Estimates, from a fitted model

# ML-estimated formation enthalpy [eV per atom]; ML-estimated average volume per atom [Å³]
Cu2 Np1 -0.08, 17.17
UMoSeO7 -2.16, 15.59
cubic Po1 S2 [Fm-3m, #225] -0.05, 25.4
Ce2Po2Se -1.66, 33.7
As2 Ca3 O13 Ti1 U1 -2.80, 13.89
ThO0.8S1.2 -3.14, 18.55
cubic Pt3 Th1 [Pm-3m, #221] -1.05, 18.28
ORbU -1.71, 25.6
Ni3 U1 -0.29, 14.00
Bi3 Lu3 Ni3 Pa1 Pd3 -0.68, 19.49
Mn6 O27 P6 Sb2 U1 -2.43, 12.83
O5 Pu1 Te1 -2.17, 13.85
U1.8Ti1.2O6 -3.55, 12.56
Ir4 Np1 -0.42, 16.79
Rh4Th5 -0.85, 24.1
Th5Pb3 -0.49, 30.7
UZr2 -0.01, 23.3